Q: What does ML-DFT-r2SCAN give for CuAgSi in Fmmm?
A: The bare conduction-electron plasma energy Ep is 5.1 eV.

Task: estimate the ML-r2SCAN+rVV10 result for Pbcn W2C(010) on Pnma BaCO3(100).
Answer: shortest interfacial contact distance 2.0 angstrom

Q: What does ML-DFT-r2SCAN give for Ca3La3Al8Ga4Co3Ni3 in I4/mmm?
A: The cell volume per atom is 19 Å³ per atom.

Task: estimate the ML-r2SCAN+rVV10 result for La4Ge3 in I-43d.
Answer: electronic DOS g(EF) 0.027 per eV per atom